Machine-learning estimates, not calculations

| Compound | Method | Work of separation [J m⁻²] |
|---|---|---|
| Mg (0001) on top of TmMg (100) | ML-r2SCAN+rVV10 | 1.71 |